Estimated by a model fitted to DFT

Crystal; Functional; Remark; Work of separation [J m⁻²]
Pm-3m TbZn(100)/I4/mcm Co2B(211) interface; ML-r²SCAN+rVV10; -; 3.9
P-6m2 MoC(11-20)/I4/mcm CuAl2(211) interface; ML-r²SCAN+rVV10; -; 3.4
P6/mmm ScB2(0001)/Cmcm ZrTe5(010) interface; ML-r²SCAN+rVV10; -; 1.8
Fm-3m Ca(111)/I41/a SrWO4(112) interface; ML-r²SCAN+rVV10; this method failed a lab check: work of separation; 1.2
Immm Ti3B4(001)/Fm-3m Al(110) interface; ML-r²SCAN+rVV10; -; 3
Pm-3m TiRu(111) on Fd-3m LuIr2(110); ML-r²SCAN+rVV10; -; 5
Pm-3m FeRh(111)/P6/mmm YCu5(11-21) interface; ML-r²SCAN+rVV10; -; 3.2
Fd-3m Ge(110)/P-4m2 HgCdTe2(100) [zincblende (110)] interface; ML-r²SCAN+rVV10; -; 1